ML-r2SCAN, averaged at 300 K, over all directions gives NaRhO₂ (R3̄m) a mean hole mass of 4.2 mₑ.
ML-HSE06 with spin-orbit coupling where it matters, averaged at 300 K, over all directions gives Ra₂SiS₄ (Pnma) a mean hole mass in HSE06 of 1.23 mₑ.
ML-r2SCAN+rVV10 gives Cs₂TbErGe₂S₈ (F4̄3m) a hole mass of 1.40 m_e.
ML-r2SCAN+U gives Mg₂Pt₃S₈ (Pmn2₁) a hole mass of 1.91 m_e.
ML-r2SCAN+rVV10 predicts that MgAl₂Br₈ (C2/c) has a hole mass of 5.2 m_e.
ML-r2SCAN+U predicts that copper chromate (P1̄) has a hole mass of 6.4 m_e.
ML-DFT (r2SCAN) gives Li₅Ho₆CuO₁₂ (P2₁/m) a hole mass of 6.1 m_e.
ML-r2SCAN+rVV10 gives Ca(H₂AsO₂)₂ (C2/c) a hole mass of 3.09 m_e.
ML-r2SCAN+U gives Li₃CoMnAlMo₂O₈ (C222) a hole mass of 5.0 m_e.
ML-r2SCAN+rVV10 predicts that Cs3RbAg2P2 (Pm) has a hole mass of 2.65 m_e.
ML-r2SCAN+U predicts that Mn₂Zn₄SnPbO₁₂ (C2/m) has a hole mass of 2.91 m_e.
ML-r2SCAN+rVV10 predicts that CuInO(AsO₄) (P1̄) has a hole mass of 9.1 m_e.